Estimates for ideal, clean interfaces

[surrogate r2SCAN+rVV10] Pm-3m ZrIr3(110) on Pm-3n W(100): interface separation energy = 6.38 J/m^2
[surrogate r2SCAN+rVV10] IrGe(101)/titanium diantimonide (101) interface: interface separation energy = 2.08 J/m^2
[surrogate r2SCAN+rVV10] niobium phosphide (001)/MgSe2(100) interface (remark: this method failed a lab check: work of separation): interface separation energy = 3.04 J/m^2
[surrogate r2SCAN+rVV10] dihafnium silicide (211)/LiTl(110) interface: interface separation energy = 1.99 J/m^2
[surrogate r2SCAN+rVV10] P63/mmc Ti2GaC(0001) on Pm-3m PdCu3(110): interface separation energy = 4.25 J/m^2
[surrogate r2SCAN+rVV10] bismuth(0001)/Ba3SnO(111) interface: interface separation energy = 0.99 J/m^2
[surrogate r2SCAN+rVV10] dimolybdenum carbide (101)/Pt2Ge3(100) interface: interface separation energy = 3.92 J/m^2
[surrogate r2SCAN+rVV10] Pm-3m LaZn(110) on P4/nmm PbClF(001) (remark: this method failed a lab check: work of separation): interface separation energy = 0.92 J/m^2
[surrogate r2SCAN+rVV10] Cmcm Pd3S(001) on I4/mmm In(110): interface separation energy = 2.62 J/m^2
[surrogate r2SCAN+rVV10] F-43m GaAs(111)B on P21/m PbTi3O7(001): interface separation energy = 1.11 J/m^2
[surrogate r2SCAN+rVV10] film of tantalum(110) on TiSi-terminated pentatitanium trisilicide (0001) (remark: this method has passed no lab check, and failed one on pairs that react): work of interfacial separation per unit area = 4.24 J/m^2
[surrogate r2SCAN+rVV10] C2/m TaSb2(20-1) on Pm-3m NiAl(110): interface separation energy = 1.63 J/m^2